Estimated by a model fitted to DFT

Task: estimate the ML-estimated r²SCAN+rVV10 result for cubic YSe(100) on top of rhombohedral MoB2(10-11).
Answer: separation work 2.4 J m⁻²

Q: What does ML-estimated r²SCAN+rVV10 give for tetragonal Zr2Ni(211) on top of orthorhombic Pd3Te2(010)?
A: The separation work is 3.3 J m⁻².

Q: What does ML-estimated r²SCAN+rVV10 give for tetragonal Sr4P2O(001) on top of monoclinic ZnSiO3(110)?
A: The separation work is 1.5 J m⁻².

Q: What does ML-estimated r²SCAN+rVV10 give for fcc Au(111) on top of tetragonal CuInSe2(103) (remark: this method failed a lab check: work of separation)?
A: The separation work is 1.3 J m⁻².